Machine-learning estimates, not calculations

At the ML-predicted r²SCAN+rVV10 level, C2/m As2Te3(001) on Pmn21 Cu2ZnSiS4(010) shows an ideal work of separation (W_sep) of 0.33 J m-2. According to ML-predicted r²SCAN+rVV10, a film of cubic antiperovskite Ca3PN(110) on tetragonal MnF2(100) has an ideal work of separation (W_sep) of 1.34 J m-2.